ML estimates for possibly hypothetical materials (not simulated directly).

[ML-r2SCAN] ScZn11 (space group I41/amd): plasma frequency = 4.0 eV
[ML-r2SCAN+rVV10] monoclinic LiGe2As3 (space group Cc, #9): electron effective mass = 0.19 m_e
[an ML model of the study of adsorption in HSE06+D4 (starting from r2SCAN+rVV10's structures)] tetragonal Cd4ZnTe5 (space group I-4, #82), (110) face: adsorption energy of O by HSE06+D4 = 2.1 eV
[ML-r2SCAN with HSE06 band edges] PtAl2 on a Ge(110) substrate (remark: this method failed a lab check): electron barrier = 0.6 eV
[ML-r2SCAN+rVV10] two-layer TaFeTe2 (remark: this method failed a lab check): work of separation = 0.36 J/m²
[ML-r2SCAN+rVV10] C4H14Cl2Br2OV (space group Cm): predicted band gap = 1.9 eV
[ML-r2SCAN] tetragonal TiGa (space group P4/mmm, #123), (001) face: work function = 4.4 eV
[ML-r2SCAN] Cd4Zn3F14 (space group P-62m): static dielectric constant = 10
[ML-r2SCAN] In solute in Ag at 400 K: free energy of segregation to grain boundaries = -0.1 eV
[ML-r2SCAN+U] Ag2NiInF7 (space group Pnma) (remark: without LO-TO splitting): highest zone-center phonon = 538 cm-1
[ML-r2SCAN+rVV10 with HSE06 band edges] monolayer Bi2Te3 on Y(0001) (remark: this method failed a lab check): electron barrier = -0.7 eV
[ML-r2SCAN] Al2O3 covered by Ba3Lu, interfacial oxygen 4.5 nm⁻² (remark: a learned potential made the glass; this method failed a lab check): effective work function = 3.1 eV
[ML-HSE06] trigonal Bi2Mg4O9 (space group P-3c1, #165), Mg-site vanadium (remark: further charges may be stable): transition level above valence band (0/-1) = 2.9 eV
[ML-HSE06] rhombohedral Sc6TeO12 (space group R-3, #148) (remark: without LO-TO splitting): highest zone-center phonon = 777 cm-1
[ML-r2SCAN+rVV10] bilayer TiCl3 (space group 151) (remark: this method failed a lab check): work of separation = 0.19 J/m²
[ML-r2SCAN+rVV10] hexagonal La6As3SeS2 (space group P63/mmc, #194): formation energy = -2.1 eV/atom
[ML-r2SCAN+rVV10] SrMg6Zn3 (space group C2/m): bulk modulus = 43 GPa
[ML-HSE06+SOC] junction between InGaAs (In content 6.25%) and Al0.625Ga0.375As0.8125P0.1875, pseudomorphic on In0.3125Al0.6875As(110) (remark: this method failed a lab check): electron barrier from the first layer into the second = 0.6 eV
[ML-HSE06] rhombohedral La4Zr3O12 (space group R-3, #148), (21-34) face, from the bulk band edges: ionization potential = 6.1 eV
[ML-r2SCAN] trigonal BaAlZn2 (space group P-3m1, #164): bulk modulus = 43 GPa
[ML-HSE06] monoclinic Sc5SnTe5 (space group P21/c, #14): predicted band gap = 0.0 eV
[ML-r2SCAN] orthorhombic calcium hafnium oxide (space group Pnma, #62), (011) face: ionization potential = 5.6 eV
[ML-r2SCAN+rVV10 with HSE06 band edges] ML GaTe/NiSi2(111) (remark: this method failed a lab check): electron barrier = 0.9 eV
[ML-r2SCAN+U and HSE06] tetragonal CrTiF6 (space group I4/mmm, #139): electronic permittivity = 2.3
[ML-r2SCAN] orthorhombic Y2MoN4 (space group Pmma, #51): predicted band gap = 1.5 eV
[ML-r2SCAN+rVV10 with HSE06 band edges] P-3m1 CaMg2Bi2(0001) on Fd-3m Ge(111), fit 2: valence offset (film less substrate) = 0.2 eV
[ML-r2SCAN] triclinic Ag2Cr3TaS8 (space group P1, #1) (remark: without LO-TO splitting): highest zone-center phonon = 390 cm-1
[ML-r2SCAN] gold, dilute solid solution of strontium: heat of solution from its element = -1.4 eV
[ML-r2SCAN+rVV10] ML MoS2/NiTe2: unrelaxed work of separation = 0.3 J/m²
[ML-r2SCAN] triclinic Ba9Sn11O30 (space group P1, #1), (010) face: surface energy = 1.2 J/m2
[ML-r2SCAN] rhombohedral SrIn2ZrN4 (space group R3m, #160): shear modulus = 70 GPa
[ML-r2SCAN] ZrO2 covered by CdRh (remark: a learned potential made the glass; this method failed a lab check): effective work function = 4.0 eV